# Learned estimates of DFT results for known or invented materials

With ML-HSE06, of the electrons alone, at long wavelengths, we obtain for SrCZrTaO4N2 [P2_1] a linear birefringence of 0.29.
With ML-HSE06 hybrid DFT, we obtain for MoWAu8O10 [P4/ncc] a linear birefringence of 0.08.
Calculations on LaYPt2Cl2O12 [P3m1] with ML-HSE06 hybrid DFT yield a linear birefringence of 0.09.
Calculations on AgAlTi2O6 [Pc] with ML-HSE06 hybrid DFT yield a linear birefringence of 0.09.
Calculations on Ra3CaHf4O12 [Pm] with ML-HSE06 hybrid DFT yield a linear birefringence of 0.00.
Calculations on CoTi(PO4)2 [P2_1/m] with ML-HSE06 hybrid DFT yield a linear birefringence of 0.08.
With ML-r2SCAN and r2SCAN+rVV10, we obtain for Tl2MgCl4 [P21] a linear birefringence of 0.05.
Calculations on Mg2TeS [P-4m2] with ML-r2SCAN meta-GGA yield a linear birefringence of 0.01.
With ML-r2SCAN, of the electrons alone, at long wavelengths, we obtain for Ca7TaSi4O17F [Pc] a linear birefringence of 0.02.
With ML-r2SCAN meta-GGA, we obtain for Sr2AsAl3O8 [R3m] a linear birefringence of 0.04.
Calculations on Sr2LuFe3O8 [P4/mmm] with ML-r2SCAN+U and HSE06 yield a linear birefringence of 0.04.
Calculations on Li4Al3Hf3O12Cl [P-43n] with ML-r2SCAN meta-GGA yield a linear birefringence of 0.01.
Calculations on K2Ti4O9 [C2/c] with ML-HSE06 hybrid DFT yield a linear birefringence of 0.20.
Calculations on Ca2BiInTe5 [Cmc2_1] with ML-r2SCAN and r2SCAN+rVV10 yield a linear birefringence of 0.41.
With ML-HSE06 hybrid DFT, we obtain for NaCrV2O7 [P2/c] a linear birefringence of 0.29.
Calculations on Cs2NaCoF6 [C2/m] with ML-HSE06 hybrid DFT yield a linear birefringence of 0.01.
With ML-HSE06 hybrid DFT, we obtain for SrY2O4 [Fd-3m] a linear birefringence of 0.00.
With ML-r2SCAN meta-GGA, we obtain for TlBiGeS4 [Imma] a linear birefringence of 0.19.
Calculations on Sr2YSnN3 [P2_1/m] with ML-r2SCAN meta-GGA yield a linear birefringence of 0.39.
Calculations on SrBiScHfSe6 [Pc] with ML-HSEsol, of the electrons alone, at long wavelengths yield a linear birefringence of 0.28.
Calculations on SrGe2S5 [Fd-3m] with ML-HSE06 hybrid DFT yield a linear birefringence of 0.01.
Calculations on SrMn2O8 [Fddd] with ML-r2SCAN+U and HSE06 yield a linear birefringence of 0.62.
Calculations on Cs2ReTeO2F11 [Iba2] with ML-HSE06 hybrid DFT yield a linear birefringence of 0.03.
Calculations on ScNbO4 [C2/m] with ML-r2SCAN meta-GGA yield a linear birefringence of 0.10.